Approximate values: calculated results with some random noise added.

In the case of Ga on Al's site next to interstitial O in alpha-Al2O3 (R-3c), the Eb (energy cost of separating the pair) for neutral defects from approximate HSE06 is about -0.26 eV.
In this work, the Eb (energy cost of separating the pair) for neutral defects for the In–vacancy complex (In_Sn–V_Sn) in alpha-SnO (P4/nmm, tetragonal) at the approximate HSE06 level is about 0.34 eV.
The value we adopt for the approximate HSE06 Eb (energy cost of separating the pair) for neutral defects of Al on Hf's site next to Mg on Hf's site in monoclinic HfO2 (P21/c) (remark: the host may rearrange around Al_Hf–Mg_Hf(0)) is about 1.17 eV.
Going by approximate HSE06, the Eb (energy cost of separating the pair) for neutral defects for the C–Si complex (C_As–Si_As) in zinc-blende GaAs (F-43m, cubic) should be -0.09 eV.
The approximate HSE06 result for the Eb (energy cost of separating the pair) for neutral defects of Al on Hf's site next to Ta on Hf's site in HfO2 (Pca21) is about 4.75 eV.
Estimated Eb (energy cost of separating the pair) for neutral defects for Ta on Hf's site next to interstitial N in monoclinic HfO2 (P21/c) (remark: Ta_Hf–N_i can rearrange into a lower defect; N_i can rearrange into a lower defect) (approximate HSE06): 2.4 eV.
For the Eb (energy cost of separating the pair) for neutral defects for the Ga–Na complex (Ga_Zn–Na_Zn) in wurtzite ZnO (P63mc, hexagonal) (remark: a level of Na_Zn may be missing), the approximate HSE06 value is 3.4 eV.
The approximate HSE06 data give the Eb (energy cost of separating the pair) for neutral defects for F on O's site next to Nb on Hf's site in monoclinic HfO2 (P21/c) as 1.77 eV.
Our approximate HSE06 estimate of the Eb (energy cost of separating the pair) for neutral defects for the Hf–N complex (Hf_Al–N_O) in theta-Al2O3 is 3.71 eV.
